1. YAgAs2 (P4/nmm, No. 129): ML-PBEsol+SOC resistivity at 300 K 21.2 μΩ cm
2. Ba6Sr3Ca10As3Pd3 (F222, No. 22): ML-r2SCAN meta-GGA resistivity at 300 K 80 μΩ cm
3. HfTi19P6C2N3 (I4/mmm): ML-PBEsol+SOC resistivity at 300 K 77 μΩ cm
4. Ca4Au3Al (C2/m, No. 12): ML-PBEsol+SOC resistivity at 300 K 50 μΩ cm
5. eta carbide (Fe2C): ML-DFT (PBEsol) resistivity at 300 K 23.2 μΩ cm
6. Ni4Sb6Pd8Pt3 (P42/mmc): ML-r2SCAN meta-GGA resistivity at 300 K 30.1 μΩ cm
7. Ca2La2Sc12RuRh2 (Immm, No. 71): ML-r2SCAN meta-GGA resistivity at 300 K 148 μΩ cm
8. HfAl3O (P4/nmm, No. 129): ML-r2SCAN meta-GGA resistivity at 300 K 19.8 μΩ cm
9. Sc2AsPo (P63/mmc, No. 194): ML-DFT (PBEsol) resistivity at 300 K 29.6 μΩ cm
10. NaCuSb (P63mc, No. 186): ML-r2SCAN meta-GGA resistivity at 300 K 23.8 μΩ cm
11. Ba3Mg2Ga4 (C2/m): ML-r2SCAN meta-GGA resistivity at 300 K 107 μΩ cm
12. Ba3Sr2Cu2P2Pt (P1, No. 1): ML-PBEsol+SOC resistivity at 300 K 108 μΩ cm
13. Sb4Te3As6Pd2 (I4/mmm, No. 139): ML-r2SCAN meta-GGA resistivity at 300 K 37.2 μΩ cm
14. BaPd5Ca3 (Cmcm, No. 63): ML-r2SCAN meta-GGA resistivity at 300 K 22.6 μΩ cm
15. BaLa4Mg5 (P-3m1, No. 164): ML-r2SCAN meta-GGA resistivity at 300 K 96 μΩ cm
16. Zr5C4 (C2/m, No. 12): ML-r2SCAN meta-GGA resistivity at 300 K 28.0 μΩ cm
17. MgCu5 (P6/mmm, No. 191): ML-r2SCAN meta-GGA resistivity at 300 K 3.90 μΩ cm
18. Nb4GeC2 (Cmcm, No. 63): ML-r2SCAN meta-GGA resistivity at 300 K 56 μΩ cm
19. Ni3InZn4 (I4/mmm, No. 139): ML-r2SCAN meta-GGA resistivity at 300 K 9.0 μΩ cm
20. Ca3Pd7Al2 (P4/mmm, No. 123): ML-r2SCAN meta-GGA resistivity at 300 K 9.6 μΩ cm
21. Mg3Sc4O (R-3m, No. 166): ML-DFT (PBEsol) resistivity at 300 K 60 μΩ cm
22. In3TiO6 (R-3, No. 148): ML-r2SCAN meta-GGA resistivity at 300 K 33.1 μΩ cm
23. Si4As3 (R-3m, No. 166): ML-r2SCAN meta-GGA resistivity at 300 K 22.9 μΩ cm
24. LiCr2SeS3 (P-1): ML-r2SCAN meta-GGA resistivity at 300 K 123 μΩ cm
25. WIr3 (P63/mmc, No. 194): ML-PBEsol+SOC resistivity at 300 K 19.4 μΩ cm
26. HfAlC (P-1, No. 2): ML-r2SCAN meta-GGA resistivity at 300 K 21.9 μΩ cm
27. Sr2CuGa (R3m): ML-DFT (PBEsol) resistivity at 300 K 33.2 μΩ cm
28. ZrIr3 (Pm-3m): ML-PBEsol+SOC resistivity at 300 K 11.1 μΩ cm
29. Li3Lu2Ga4Cu9As6 (P-6m2, No. 187): ML-DFT (PBEsol) resistivity at 300 K 25.5 μΩ cm
30. Hf2CN (P4/mmm, No. 123): ML-r2SCAN meta-GGA resistivity at 300 K 12.3 μΩ cm
31. lanthanum digermanide (Fd-3m, No. 227): ML-PBEsol+SOC resistivity at 300 K 40.1 μΩ cm
32. LuCr2Ga4 (I4/mmm): ML-r2SCAN meta-GGA resistivity at 300 K 54 μΩ cm